Predictions of a model fitted to DFT for real and hypothetical materials (not calculations)

crystal & symmetry & theory & result \\
\hline
In₀.₄₃₇₅Ga₀.₅₆₂₅As₀.₃₁₂₅P₀.₆₈₇₅/GaP heterostructure, coherently strained to (110)-oriented AlP & - & ML-HSE06 + SOC & estimated band gap of In₀.₄₃₇₅Ga₀.₅₆₂₅As₀.₃₁₂₅P₀.₆₈₇₅ 1.20 eV \\
tetragonal W₁₁Si₅ & I422 & ML-r2SCAN & DOS at the Fermi level 0.452 per eV per atom \\
monoclinic Ti₅TaC₆ & C2/m & ML-r2SCAN & resistivity × MFP, worst axis 16.1 ×10⁻¹⁶ Ω m² \\
tetragonal Sr₁₅Sn₂Ge₃Te₂₀ & I4₁22 & ML-r2SCAN+rVV10 & energy separation ΔE to the next valence band 0.120 eV \\
Pm-3m MgAg (110)/P-3m1 Sb₂Te (0001) interface & - & ML-r2SCAN+rVV10 & contact potential difference V_CPD -0.16 eV \\
MgNiIrAl & F-43m & ML-r2SCAN & imaginary part of the interband dielectric function at 1.5 eV 21.9 \\
tetragonal La₄Cu₂Si₇Ni₆Sn & P-4m2 & ML-r2SCAN & dip reflectance 42.6 % \\
monoclinic Mg₃GaBi₂ & C2/m & ML-r2SCAN+rVV10 & ΔHf (incl. SOC) -0.11 eV/atom \\
FeNa2Zn2(SbO4)3 & I41/acd & ML-r2SCAN & cell volume per atom 11.8 Å^3/atom \\
2H-NaTaS₂ & - & ML-r2SCAN + SOC & conduction band spin splitting parameter αc 0.0000 eV Å \\
Y2Mg2In4Ga5 & C2/c & ML-r2SCAN & transverse contraction ratio 0.329 \\
orthorhombic Mg₂Pt₂Ti & Immm & ML-r2SCAN & imaginary part of the interband dielectric function at 1.5 eV 19.5 \\
rhombohedral Hf₁₄Fe₇Co₃Si₁₄Ge₂ & R3c & ML-r2SCAN & cohesive energy of the solid 5.92 eV/atom \\
P4₂/nmc HgI₂ (001)/4H SiC (11-20) interface & - & ML-r2SCAN+rVV10 & potential step due to the interface dipole -0.40 eV \\
orthorhombic Sr₂PtCuAl₄ & Amm2 & ML-r2SCAN & elastic modulus c44 28.9 GPa \\
trigonal In₅AgTe₉W₃Se₅ & P3 & ML-r2SCAN & effective mass of holes in the c direction 4.7 m_e \\